Estimates for ideal, clean interfaces

We ran surrogate r2SCAN+rVV10 on hexagonal Ti(10-11) on top of orthorhombic AlInN2(110) [wurtzite (10-10)] (remark: this method failed a lab check: work of separation) and found that its separation work is 3.43 J m-2.

When hexagonal Ta3AlC2(0001) on top of delafossite PtCoO2(0001) is calculated with surrogate r2SCAN+rVV10, the separation work is 7.46 J m-2.

We ran surrogate r2SCAN+rVV10 on trigonal Sb2Te(0001) on top of orthorhombic Cu2SnTe3(010) and found that its separation work is 0.26 J m-2.

We ran surrogate r2SCAN+rVV10 on tetragonal Ta2B(211) on top of hexagonal LiPd(0001) and found that its separation work is 4.01 J m-2.

We ran surrogate r2SCAN+rVV10 on P-3m1 BaMg2P2(10-11) on P63/mmc LaSeF(10-10) and found that its separation work is 0.62 J m-2.

We ran surrogate r2SCAN+rVV10 on N-terminated Ta2N(11−21) covered by NiAl(110) (remark: this method has passed no lab check, and failed one on pairs that react) and found that its ideal work of separation (W_sep) is 2.51 J m-2.

We ran surrogate r2SCAN+rVV10 on α-Mg3Sb2(10-11) on top of ε-ZnO2H2(010) and found that its separation work is 1.16 J m-2.

We ran surrogate r2SCAN+rVV10 on cubic ScAl3(100) on top of hexagonal BN(0001) (remark: this method failed a lab check: work of separation) and found that its separation work is 0.34 J m-2.

When cubic TiW(100) [bcc (100)] on top of D03 LaMg3(111) is calculated with surrogate r2SCAN+rVV10, the separation work is 2.43 J m-2.

When cubic LaPb3(100) on top of kesterite Cu2ZnSnS4(100) is calculated with surrogate r2SCAN+rVV10 (remark: this method failed a lab check: work of separation), the separation work is 1.39 J m-2.

When Pm-3n Nb3Pt(110) on P4/mmm TiAl(101) is calculated with surrogate r2SCAN+rVV10, the separation work is 4.13 J m-2.

We ran surrogate r2SCAN+rVV10 on Pm-3n Nb3Au(100) on Fm-3m NiSi2(110) and found that its separation work is 3.43 J m-2.